Neural-network predictions for materials that may not exist:

| crystal | symmetry | functional | plasma frequency [eV] |
|---|---|---|---|
| orthorhombic MoIr2 | Pnma | ML-r²SCAN | 3.5 |